These calculated values have been blurred a little, so none is exact.

In the approximate r²SCAN+rVV10 with HSE06 band edges description of an As2Te3(001) (C2/m)/CaH2(001) (Pnma) junction, the barrier height for electrons going from CaH2 to As2Te3 is about -2.44 eV.
Note on a HfZrO4(101) (P-1) [baddeleyite (-101)]/Rb2P3(111) (Fmmm) junction: barrier height for electrons going from Rb2P3 to HfZrO4 with approximate r²SCAN+rVV10 with HSE06 band edges is about 0.40 eV.
[approximate r²SCAN+rVV10 with HSE06 band edges] The barrier height for electrons going from KSmS2 to SrZrO3 for Pm-3m SrZrO3(110) on R-3m KSmS2(10-14) (remark: 4f levels left out) is 0.02 eV.
With exchange and correlation described by approximate r²SCAN+rVV10 with HSE06 band edges, the barrier height for electrons going from AlP to GeO2 for P3121 GeO2(10-10) on F-43m AlP(110) is about 0.9 eV.
